According to ML-DFT-r2SCAN, a (11-20)-oriented surface of Ge2MnNi3 (space group No. 194) has a γ_surf of 1.41 J/m2. According to ML-DFT-r2SCAN, a (010)-oriented surface of S4Ta2Ti (space group No. 12) has a work function Φ of 4.34 eV. According to ML-r2SCAN with HSE06 band edges, VPt2/InGaP2 (001) (remark: this method failed a lab check) has an electron Schottky barrier of 0.85 eV. According to ML-r2SCAN+rVV10, amorphous silicon tellurium aluminum oxide (Te/(Si+Te+Al) = 0.29, Al/(Si+Te+Al) = 0.17) (remark: a learned potential made the glass) has an energy of formation ΔE_f of -2.44 eV/atom. According to ML-r2SCAN+rVV10, a-SiZrON (30.8 at.% Si, 3.4 at.% Zr, 60.5 at.% O and 5.3 at.% N) (remark: a learned potential made the glass) has a Young's modulus E of 78 GPa. According to an ML model of a dielectric-dependent hybrid + spin-orbit coupling, β-Ga1.25Al0.75O3/β-In0.5Al1.5O3 (substrate: β-Ga2O3(−201)) (remark: this method failed a lab check) has a conduction band offset E_c(β-Al1.5In0.5O3) − E_c(β-Al0.75Ga1.25O3) of 0.43 eV. According to ML-DFT (LDA), CaGa4Nb8Pd2SrZr (space group No. 38) has a bulk modulus B of 110 GPa. At the ML-DFT-r2SCAN level, a-ZrO2 with a Ca3Ti overlayer (remark: a learned potential made the glass; this method failed a lab check) shows an EWF of 3.55 eV. At the ML model of a dielectric-dependent hybrid + spin-orbit coupling level, KSb0.75Ta0.25O3/NaSbO3 (substrate: BaTiO3(001)) (remark: this method failed a lab check) shows a valence band offset E_v(KTa0.25Sb0.75O3) − E_v(NaSbO3) of 0.11 eV. At the ML model of a dielectric-dependent hybrid + spin-orbit coupling level, β-Al1.5In0.25Ga0.25O3/β-AlGa0.75In0.25O3 (substrate: β-AlIn0.5Ga0.5O3(001)) (remark: this method failed a lab check) shows a valence band offset E_v(β-Al1.5In0.25Ga0.25O3) − E_v(β-AlIn0.25Ga0.75O3) of -0.15 eV. At the ML-DFT-r2SCAN level, a-ZrO2 with a Hf3Ag overlayer, with 7 interfacial O atoms per nm² (remark: a learned potential made the glass; this method failed a lab check) shows an EWF of 3.58 eV. According to ML-r2SCAN+rVV10, HgINaSe (space group No. 51) has an effective mass of electrons of 0.34 m₀.